Note: every value here is a machine-learned estimate of the named method's result; none was calculated or measured. Some random noise has been added.

With exchange and correlation described by ML-DFT-HSE06, the neutral binding energy (referenced to the two isolated neutral defects, positive if pairing is favoured) for an extra Cr atom on the monolayer in the first coordination shell of the As-on-S substitution in 1L-MoS₂ is about 1.7 eV.
The short answer is that the ML-DFT-HSE06 association energy (positive = bound) for neutral defects for a lanthanum–selenium defect pair (La_{Si}–Se_{C}) in 3C-silicon carbide is 2.08 eV.
Our ML-DFT-HSE06 estimate of the pair binding energy (positive = bound) for neutral pair from neutral constituents for a Ta–Cl defect pair (Ta_i–Cl_i) in ceria (CeO2) is 3.05 eV.
For a system consisting of the Cr adatom immediately neighbouring an adsorbed Fe atom in 1L-MoSe₂, the ML-DFT-HSE06 complex binding energy (sum of the two neutral formation energies minus that of the neutral pair) is 1.92 eV.
At the ML-DFT-HSE06 level, the binding energy (positive if they attract) (between neutral defects) for Mo on C's site next to interstitial Al in C (Fd-3m) is 4.3 eV.
The pairing energy for neutral defects (positive if bound) that ML-DFT-HSE06 assigns to the Zr_i–Se_O center in theta-Al2O3 is -1.4 eV.
The ML-DFT-HSE06 data give the E_b (positive if bound) for neutral pair from neutral constituents for a substitutional ruthenium impurity at the gallium site next to a substitutional bismuth impurity at the arsenic site in zinc-blende GaAs as about 0.2 eV.
Note on a selenium–zinc defect pair (Se_{O}–Zn_{i}) in rutile germanium dioxide (No. 136): binding energy (positive if they attract) (between neutral defects) with ML-DFT-HSE06 is -0.6 eV.
If you need the binding energy (positive if they attract) (between neutral defects) for interstitial Zn next to interstitial Zr in zinc-blende ZnSe (F-43m), ML-DFT-HSE06 gives about 0.9 eV.
Estimated binding energy E_b (neutral defects, > 0 is attractive) for C on Si's site next to Sc on Si's site in α-quartz SiO2 (P3221) (ML-DFT-HSE06): about 1.2 eV.
The entry for a chromium interstitial defect neighboring a tantalum interstitial defect in tungstenite (tungsten disulphide) (P63/mmc, hexagonal) records the ML-DFT-HSE06 pairing energy (energy cost of separating the pair) for neutral pair from neutral constituents as 1.6 eV.
For reference, the ML-DFT-HSE06 E$_b$ (positive means attraction) for neutral defects for a substitutional rhenium impurity at the gallium site adjacent to an interstitial vanadium atom in GaAs is about 1.9 eV.
Turning to a C substitutional on Al adjacent to Cl at an interstitial site in alpha-aluminum(III) oxide, the ML-DFT-HSE06 binding energy (positive if they attract) (between neutral defects) amounts to about 7.14 eV.
For a C–Cl defect pair (C_O–Cl_O) in ceria (CeO₂), the binding energy (positive if they attract) (between neutral defects) at the ML-DFT-HSE06 level of theory is about 2.2 eV.
The ML-DFT-HSE06 data give the binding energy E_b for neutral pair from neutral constituents (energy cost of separating the pair) for interstitial Cu neighboring interstitial H in 4H-silicon carbide as about 1.39 eV.
The ML-DFT-HSE06 prediction for the E<sub>b</sub> for neutral defects (energy released on pairing) of Mn in an interstitial position neighboring Cu in an interstitial position in aluminum arsenide is 0.3 eV.
